Calculated results with some random noise added

The N–F complex ($\mathrm{N_{O}}$–$\mathrm{F_{i}}$) in monoclinic hafnium(IV) oxide (space group P2$_{1}$/c, monoclinic) was studied in approximate HSE06 (remark: N_O–F_i can rearrange into a lower defect; F_i can rearrange into a lower defect), where its binding energy (positive if they attract) (Fermi level at the conduction band's bottom) equals 0.08 eV.
C on O's site next to Ge on Al's site in alpha-Al2O3 (space group R-3c) was studied in approximate HSE06 (remark: C_O–Ge_Al(+7) can rearrange into a lower defect; C_O–Ge_Al(+7) is lower with its parts further apart; C_O–Ge_Al(+7) may not be converged; the host may rearrange around C_O–Ge_Al(+7); C_O(+6) may not be converged), where its binding energy (positive if they attract) (Fermi level at the valence band's top) equals -3.2 eV.
Within approximate HSE06, the Al–C complex ($\mathrm{Al_{Si}}$–$\mathrm{C_{Si}}$) in elemental silicon (Si) is found to have a binding energy (positive if they attract) (between neutral defects) of 0.28 eV.
Zr on Ga's site next to a vacancy of Ga in β-Ga2O3 (space group C2/m) was studied in approximate HSE06 (remark: Zr_Ga–v_Ga(+2) can rearrange into a lower defect; the host may rearrange around Zr_Ga–v_Ga(+2); Zr_Ga–v_Ga can rearrange into a lower defect; v_Ga(+1) can rearrange into a lower defect; the host may rearrange around v_Ga(+1); v_Ga can rearrange into a lower defect), where its binding energy (positive if they attract) (Zr_Ga(+1) + v_Ga(+1) → Zr_Ga–v_Ga(+2)) equals -0.61 eV.